Machine-learning estimates, not calculations

Crystal; Space group; Case; Method; Remark; Result
SiC; P63mc; vacancy-mediated As_Si (V_Si partner) [0], 4H; ML-estimated r2SCAN; -; kinetic barrier to long-range diffusion 4.64 eV
rutile GeO2; -; complex of substitutional I on the O sublattice and Nb replacing a Ge atom; ML-estimated HSE06; shallow levels aren't counted; +2/0 ionization level above the VBM 3.72 eV
monoclinic Ga2O3; -; Al at a Ga site paired with O on the Ga site; ML-HSE06; shallow levels aren't counted; +1/0 ionization level above the VBM 2.46 eV
hexagonal La2O3; -; F_O-S_O complex; ML-predicted HSE06; shallow levels aren't counted; ε(+5/+3) − E_V 1.3 eV
monoclinic ZrO2; P21/c; Ta on the Zr site paired with an extra, interstitial Mn atom; ML-estimated HSE06; -; fixed-charge binding energy for Ta_Zr(0) + Mn_i(0) → Ta_Zr–Mn_i(0) 0.49 eV
α-quartz SiO2; -; Al in place of one Si atom paired with a H atom at an interstitial site; ML-HSE06; -; binding energy (positive if they attract) (Al_Si(-1) + H_i(+1) → Al_Si–H_i(0)) 1.68 eV
bulk hexagonal BN; -; interstitial B next to interstitial Li; ML-estimated HSE06; -; binding energy for B_i(-1) + Li_i(0) → B_i–Li_i(-1) 3.84 eV
Hf0.5Zr0.5O2 in hafnia's polar orthorhombic form, with Hf and Zr in alternate (001) planes; -; complex of La on the Zr site and Si in place of one O atom; surrogate HSE06; -; defect-pair binding energy for La_Zr(-1) + Si_O(0) → La_Zr–Si_O(-1) 0.53 eV